Predictions of a model fitted to DFT:

At the ML-r2SCAN level, Ca2CrIO7 in Pc shows a stiffness matrix element C12 of 70 GPa.

According to ML-HSE06+SOC, In0.0625Al0.875Ga0.0625As/AlAs0.875Sb0.125 on In0.6875Ga0.3125P(001) has an estimated energy gap of In0.0625Al0.875Ga0.0625As of 1.89 eV.